compound  space group  case  theory  remark  result
WVS4  Amm2, #38  -  ML-r²SCAN+rVV10  -  plasma frequency 1.11 eV
amorphous Si59Ta21La20 oxide  -  -  ML-r2SCAN meta-GGA  a learned potential made the glass  formation energy -3.09 eV/atom
SnNiZr  F-43m, #216  Cr dopant on a Sn site (CrSn)  ML-HSE06 hybrid DFT  further charges may be stable  transition level above valence band (0/-1) 0.30 eV
cubic ZrRu(110) contact to TiO2(112) [I41/amd]  -  -  ML-r²SCAN+rVV10 with HSE06 band edges  this method failed a lab check  electron barrier 0.19 eV
α-AlCuCl4  -  interstitial H (H_i)  ML-r²SCAN with HSE06 band edges  further charges may be stable  transition level above valence band (+1/0) 1.35 eV
Cu5Zr2  Pmmn, #59  -  ML-r2SCAN meta-GGA  -  bulk modulus 140 GPa
Sr3WO6  P21/c  interstitial H  ML-DD-RSH-CAM  further charges may be stable  transition level above valence band (+1/0) 4.75 eV
amorphous 95.3SiO2–4.7La2O3 (mol%)  -  -  ML-r2SCAN meta-GGA  a learned potential made the glass  estimated gap with tail states 4.76 eV
Re(0001)–single-layer HfS2 interface  -  -  ML-r²SCAN+rVV10  -  unrelaxed work of separation 1.43 J/m²
Pd6Cu5Mg9La (102) surface  P-42m, #111  -  ML-r2SCAN meta-GGA  -  surface energy 1.12 J/m²
Au7ZnSr2  P-4m2, #115  -  ML-r2SCAN meta-GGA  -  bulk modulus 79 GPa
a-Ge8Se68Te24  -  -  ML-r²SCAN+rVV10  a learned potential made the glass  density 4.66 g/cm³
Mn2TiSiB4O12  R-3, #148  -  ML-r²SCAN+U  -  estimated band gap 1.96 eV
Ge3Si  P-4m2, #115  Ge monovacancy (VGe), growth conditions giving the lowest defect formation energy  ML-r²SCAN with HSE06 band edges  further charges may be stable  formation energy with Fermi level in mid gap 2.94 eV
Cd4SeS3  R3m, #160  In dopant on a Cd site (InCd), growth conditions giving the lowest defect formation energy  ML-r²SCAN+rVV10 with HSE06 band edges  further charges may be stable  formation energy with Fermi level in mid gap -0.52 eV
RhAs contact to SiGe(110)  -  -  ML-r²SCAN with HSE06 band edges  this method failed a lab check  electron barrier 0.76 eV